ML-r2SCAN meta-GGA gives Cs2KBiF6 in Fm-3m an average electron effective mass of 1.8 m_e.
ML-r2SCAN+rVV10 predicts that Zr$_{2}$Cd$_{2}$TeWO$_{12}$ in P3$_{2}$, no. 145 has an average electron effective mass of 1.0 m_e.
ML-r2SCAN+rVV10 gives BaScTe$_{2}$F in P4/mmm, no. 123 an average electron effective mass of 0.3 m_e.
ML-r2SCAN meta-GGA predicts that Sr$_{2}$Mg$_{3}$O$_{5}$ in Immm, no. 71 has an average electron effective mass of 0.5 m_e.
ML-r2SCAN+rVV10 gives Na3FeI6 in C2 an average electron effective mass of 13 m_e.
ML-r2SCAN meta-GGA predicts that SrCa$_{3}$Be$_{2}$Zn$_{7}$F$_{26}$ in P2$_{1}$/c, no. 14 has an average electron effective mass of 0.6 m_e.
ML-r2SCAN meta-GGA predicts that Na$_{2}$Li$_{8}$Hf$_{7}$N$_{18}$ in R3c, no. 161 has an average electron effective mass of 1.2 m_e.
ML-r2SCAN+rVV10 gives ScO(NO3) in I4 an average electron effective mass of 5 m_e.
ML-r2SCAN+U gives AgNiRuF6 in P-31c an average electron effective mass of 28 m_e.
ML-HSE06+SOC predicts that RhSbS$_{3}$ in P2$_{1}$/m, no. 11 has an average electron effective mass of 0.6 m_e.
ML-r2SCAN meta-GGA predicts that K₂RuF₈ in C2/m has an average electron effective mass of 26 m_e.
ML-r2SCAN meta-GGA predicts that PbZn$_{31}$S$_{32}$ in P$\bar{4}$3m, no. 215 has an average electron effective mass of 0.26 m_e.
ML-r2SCAN+U+rVV10 predicts that NaAgCoBr$_{4}$ in I$\bar{4}$, no. 82 has an average electron effective mass of 21 m_e.
ML-r2SCAN+U gives Na$_{2}$MnNb$_{2}$O$_{7}$ in P$\bar{1}$, no. 2 an average electron effective mass of 4 m_e.
ML-r2SCAN+rVV10 predicts that LaAuOSe in P2$_{1}$, no. 4 has an average electron effective mass of 0.9 m_e.
ML-r2SCAN+rVV10 predicts that C8H8N4O2 in P-1 has an average electron effective mass of 4 m_e.
ML-r2SCAN meta-GGA gives AgOsGeO$_{6}$ in P4$_{2}$nm, no. 102 an average electron effective mass of 1.9 m_e.
ML-r2SCAN meta-GGA gives TbSb3Se6 in P21/m an average electron effective mass of 0.4 m_e.
ML-r2SCAN meta-GGA predicts that Ca$_{3}$AcInN$_{4}$ in Cmcm, no. 63 has an average electron effective mass of 0.3 m_e.
ML-r2SCAN+rVV10 gives C$_{16}$H$_{16}$BLiO$_{20}$ in I$\bar{4}$, no. 82 an average electron effective mass of 11 m_e.
ML-r2SCAN meta-GGA gives K$_{2}$Ni$_{2}$O$_{3}$ in C2/c, no. 15 an average electron effective mass of 8 m_e.
ML-r2SCAN meta-GGA gives BiInS3 in Cmm2 an average electron effective mass of 0.4 m_e.
ML-r2SCAN meta-GGA gives TlAg(SO$_{4}$)$_{2}$ in C2/m, no. 12 an average electron effective mass of 0.8 m_e.
ML-r2SCAN meta-GGA predicts that Fr$_{2}$Cs$_{2}$ScCuF$_{12}$ in Pm, no. 6 has an average electron effective mass of 21 m_e.
ML-r2SCAN meta-GGA gives LiSrLuS$_{3}$ in C2/m, no. 12 an average electron effective mass of 0.4 m_e.
ML-r2SCAN+U gives KBa$_{4}$Pb$_{7}$F$_{23}$ in P3m1, no. 156 an average electron effective mass of 1.2 m_e.
ML-r2SCAN+U predicts that Cs$_{2}$WF$_{6}$ in P$\bar{3}$m1, no. 164 has an average electron effective mass of 28 m_e.
ML-r2SCAN+rVV10 gives KCeI$_{4}$ in C2/m, no. 12 an average electron effective mass of 34 m_e.
ML-r2SCAN meta-GGA gives K$_{2}$(HF)(BF$_{4}$)F in Cm, no. 8 an average electron effective mass of 0.6 m_e.
ML-r2SCAN meta-GGA predicts that Sr3Lu4O9 in R3 has an average electron effective mass of 0.5 m_e.
ML-r2SCAN+U gives Sc$_{2}$CoGaO$_{6}$ in Cm, no. 8 an average electron effective mass of 4 m_e.
ML-r2SCAN+rVV10 predicts that LaYAl2O6 in Imm2 has an average electron effective mass of 0.8 m_e.